Approximate values: calculated results with some random noise added.

For reference, the approximate HSE06 band offset shift (Ge − Si₀.₂₅Ge₀.₇₅) for interstitial oxygen at the interface of germanium grown on (001)-oriented Si₀.₂₅Ge₀.₇₅ (sheet concentration of 1.59×10¹⁴ atoms/cm²) (remark: the alloy is an ordered stand-in) is -0.1 eV.
At the approximate HSE06 level, the change in the band offsets of Al₀.₂₅Ga₀.₇₅As relative to GaAs for substitutional N on the As site at the Al₀.₂₅Ga₀.₇₅As/GaAs(001) interface (sheet concentration of 1.56×10¹⁴ atoms/cm²) is 0.04 eV.
The approximate r²SCAN functional places the change in the band offsets of InAs relative to GaSb for substitutional B on the Ga site at the InAs/GaSb(001) interface (sheet concentration of 0.66×10¹⁴ atoms/cm²) at 0.01 eV.
Result for scandium sitting on aluminum or gallium sites where the Al₀.₅Ga₀.₅As layer meets the underlying GaAs(001) (sheet concentration of 1.56×10¹⁴ atoms/cm²), approximate HSE06 level, change in the band offsets of Al₀.₅Ga₀.₅As relative to GaAs: 0.01 eV.
The approximate HSE06 prediction for the band offset shift (Si₀.₅Ge₀.₅ − Si) of C in place of Ge or Si at the interface of Si0.5Ge0.5 on Si(001) (1.69×10¹⁴ per cm²) (remark: the alloy is an ordered stand-in) is 0.00 eV.
The predicted change in the band offsets of In₀.₅Ga₀.₅P relative to GaAs for scandium sitting on gallium or indium sites where the In₀.₅Ga₀.₅P layer meets the underlying GaAs(001) (sheet concentration of 0.78×10¹⁴ atoms/cm²), using approximate r²SCAN, is about 0.04 eV.
Property: band offset shift (Si₀.₅Ge₀.₅ − Si); system: Si₀.₅Ge₀.₅ on (111) Si with Pb substitution for either Ge or Si at the interface (sheet concentration of 1.95×10¹⁴ atoms/cm²) (remark: the alloy is an ordered stand-in); approximate r²SCAN value: about 0.0 eV.
Property: band offset shift (GaAs − Ge); system: S in place of Ge at the interface of GaAs on Ge(001) (0.78×10¹⁴ per cm²); approximate r²SCAN value: 0.21 eV.
Approximate r²SCAN | iron sitting on gallium or indium sites where the In₀.₅Ga₀.₅P layer meets the underlying GaAs(001) (sheet concentration of 1.56×10¹⁴ atoms/cm²) | change in the band offsets of In₀.₅Ga₀.₅P relative to GaAs | about 0.04 eV
Note on Sb in place of As at the interface of In0.25Ga0.75As on GaAs(001) (1.56×10¹⁴ per cm²): change in the band offsets of In₀.₂₅Ga₀.₇₅As relative to GaAs with approximate r²SCAN is 0.00 eV.
Approximate r²SCAN band offset shift (Ge − Si) for O as an interstitial at the interface of Ge on Si(110) (1.59×10¹⁴ per cm²): 0.00 eV.
Here the band offset shift (GaAs − Ge) for the GaAs/Ge(001) heterojunction with Pb replacing an interfacial Ge atom (sheet concentration of 0.78×10¹⁴ atoms/cm²) is given by approximate r²SCAN as about 0.0 eV.
Approximate r²SCAN | scandium sitting on aluminum or indium sites where the In₀.₅Al₀.₅As layer meets the underlying InP(001) (sheet concentration of 0.72×10¹⁴ atoms/cm²) | change in the band offsets of In₀.₅Al₀.₅As relative to InP | -0.01 eV
The approximate r²SCAN prediction for the band offset shift (GaAs − Ge) of the GaAs/Ge(001) heterojunction with Si replacing an interfacial Ge atom (sheet concentration of 0.78×10¹⁴ atoms/cm²) is -0.01 eV.
